Estimates for ideal, clean interfaces

Ta$_{2}$C(0001) covered by Nb$_{3}$Te(100) | ML-r2SCAN+rVV10 | work per unit area to separate the interface into two free surfaces 3.99 J m-2
hexagonal CdSe(10-10) covered by Ta$_{2}$Ni(110) | ML-r2SCAN+rVV10 (remark: this method failed a lab check: work of separation) | work per unit area to separate the interface into two free surfaces 2.4 J m-2
I41/amd Mo2N(001) on Fm-3m Ca(110) | ML-r2SCAN+rVV10 | work per unit area to separate the interface into two free surfaces 1.81 J m-2
ZnO(0001)A covered by Rb$_{2}$Se(111) | ML-r2SCAN+rVV10 | work per unit area to separate the interface into two free surfaces 0.66 J m-2
orthorhombic CsPbBr$_{3}$(010) covered by NbRh$_{3}$(110) | ML-r2SCAN+rVV10 (remark: this method failed a lab check: work of separation) | work per unit area to separate the interface into two free surfaces 1.55 J m-2
LaCd(111) covered by IrSi(101) | ML-r2SCAN+rVV10 | work per unit area to separate the interface into two free surfaces 2.76 J m-2
Pm-3m KMgF3(100) on I4/mmm Ba2SnO4(001) | ML-r2SCAN+rVV10 | work per unit area to separate the interface into two free surfaces 2.03 J m-2
CrB(111) covered by ZrTe$_{2}$(0001) | ML-r2SCAN+rVV10 | work per unit area to separate the interface into two free surfaces 0.76 J m-2
P4/mmm MnAl(001) on Fm-3m KBr(100) | ML-r2SCAN+rVV10 (remark: this method failed a lab check: work of separation) | work per unit area to separate the interface into two free surfaces 0.37 J m-2
LuPO$_{4}$(110) covered by Ti$_{3}$Al(10-10) | ML-r2SCAN+rVV10 (remark: this method failed a lab check: work of separation) | work per unit area to separate the interface into two free surfaces 1.51 J m-2
SrS(100) covered by SrTiN$_{2}$(001) | ML-r2SCAN+rVV10 | work per unit area to separate the interface into two free surfaces 0.49 J m-2
film of Y(0001) on NaTaO$_{3}$(120) | ML-r2SCAN+rVV10 (remark: this method failed a lab check: a work of adhesion's change between two substrates) | reversible work per unit area to separate the interface into two free surfaces 2.02 J m-2